# Machine-learning estimates (not simulated directly)

Rb3CeY2S6 [C2/m, no. 12] | ML-HSE06+D3 | predicted electronic band gap: 2.9 eV